Formula & Space group & Theory & Predicted energy band gap [eV] \\
\hline
rhombohedral PdWTiN$_4$ & R3m & ML-DFT (r2SCAN) & 0.00 \\